Estimates for ideal, clean interfaces

According to estimated r2SCAN+rVV10, a tetragonal Pd4S(100)/cubic YAg(110) junction has a work of separation of 3.9 J/m².